ML-r2SCAN meta-GGA gives AgErO2 (space group Pc) a static dielectric constant of 11.9. ML-r2SCAN meta-GGA predicts that Na4BiPu3O8 (space group R-3m) has an electron effective mass of 3.7 electron masses. ML-r²SCAN with HSE06 band edges predicts that nitrogen substituting for oxygen (N(O)) in slawsonite (SrAl2Si2O8) (remark: further charges may be stable) has a transition level above valence band (0/-1) of 3.33 eV. ML-r²SCAN+U predicts that a neutral oxygen vacancy (V(O)) in La3Gd2As5O20 (space group P2) (O-rich limit) has a formation energy of 2.16 eV. ML-r2SCAN meta-GGA gives a-SiO2/a-HfO2 (oxide layer: 75% Dy + 25% Na) (remark: a learned potential made the glass; this method failed a lab check; the HfO2 is largely crystalline) a threshold shift of -0.805 V. ML-r²SCAN+rVV10 predicts that Sr2AgScS4 (space group P2/m) has a hole mass of 0.67 m_e. ML-r2SCAN meta-GGA predicts that Hf2C (space group P-31m) has a plasma frequency of 3.37 eV. ML-r²SCAN+rVV10 gives a neutral O vacancy in Sr2Sb2O7 (space group Fd-3m) (O-rich) a formation energy of 3.36 eV. an ML model of a dielectric-dependent hybrid+SOC gives Sr0.5Pb0.5ZrO3/BaSnO3 on NdScO3(001) (remark: this method failed a lab check) a hole barrier from the first layer into the second of 1.59 eV. ML-r²SCAN+rVV10 predicts that H36In64 glass (2.074 g/cm3) (remark: a learned potential made the glass) has a formation energy of 0.05 eV/atom. ML-HSE06 on a learned potential's paths predicts that oxygen vacancy diffusion in Ba2InAlO5 (space group P63/mmc) (ion charge: -2, path: the easiest) has a migration barrier of 0.51 eV. ML-r²SCAN+rVV10 gives an isolated Rh impurity in Bi (space group Cmce) a heat of solution from its element of 0.56 eV. ML-r2SCAN meta-GGA predicts that YAs15O24 (space group Pm) (remark: without LO-TO splitting) has a highest zone-center phonon of 872 cm⁻¹. ML-r2SCAN meta-GGA predicts that a neutral molybdenum vacancy (V(Mo)) in MoRu3Si2 (space group P4/mmm) (Mo-rich limit) has a formation energy of 2.03 eV. ML-r²SCAN on a learned potential's paths predicts that S migration by the interstitial mechanism in La3YS6 (space group R-3) (charge: -2, path: the easiest) has a migration barrier of 0.81 eV. ML-r2SCAN meta-GGA predicts that Cr3TiN4 (space group P-4m2) has a predicted band gap of 0.00 eV. ML-r2SCAN meta-GGA predicts that LiTi2Si2NOF18 (space group P21) has a formation energy of -3.14 eV per atom. ML-r²SCAN+rVV10 gives tungsten disulfide monolayer contacted by hafnium nitride (100) a unrelaxed work of separation of 1.25 J/m². ML-r2SCAN meta-GGA gives Fe in the Ru matrix (T = 600 K) a free energy of segregation to grain boundaries of -0.28 eV. ML-r²SCAN+rVV10, quasi-harmonic to first order predicts that Ca2LaRuO6 (space group Pc) has a mean linear thermal expansion at 300 K by r2SCAN of 8.0 10⁻⁶/K. ML-DFT (PBEsol) gives Y12Co5Ge (space group Immm) a bulk modulus of 64 GPa. ML-r2SCAN meta-GGA predicts that the (110) surface of Pr4As3Se (space group Cmmm) has a work function of 3.13 eV. ML-r²SCAN+rVV10 gives Y5Bi3S (space group C2/m) a formation energy of -1.25 eV per atom. ML-r²SCAN+rVV10 gives SrBi2O4 (space group C2/m) an electron effective mass of 0.57 electron masses. ML-r2SCAN meta-GGA predicts that the a-Al2O3–crystalline BeC interface (remark: a learned potential made the glass; this method failed a lab check) has an effective work function of 3.92 eV. ML-HSE06 on a learned potential's paths predicts that chlorine vacancy diffusion in Mg3Fe2CuCl12 (space group Pnma) (ion charge: -1, path: the easiest) has a migration barrier of 0.56 eV. ML-r²SCAN+rVV10 gives indium monoselenide monolayer contacted by lead (110) a unrelaxed work of separation of 0.35 J/m². ML-r²SCAN+rVV10 predicts that the titanium dioxide (101) (I41/amd)/Ba3In2O6 (001) (I4/mmm) interface (remark: this method failed a lab check) has a work of separation of 1.13 J/m². ML-r2SCAN meta-GGA gives GdAuMn2Cr8S16 (11-20) (space group R3m) a surface energy of 0.84 J/m². an ML model of a dielectric-dependent hybrid+SOC predicts that the La0.5Bi0.5InO3/lead zirconate heterojunction, coherently strained to (001)-oriented PbHfO3 (remark: this method failed a lab check) has an electron barrier from the first layer into the second of -0.27 eV. ML-HSE06 hybrid DFT gives Bi2Ge3O9 (space group P2) a formation energy of -1.52 eV per atom. ML-r2SCAN meta-GGA predicts that Hf4Cu18Tc3Pt8 (space group Pm-3m) has a predicted band gap of 0.00 eV.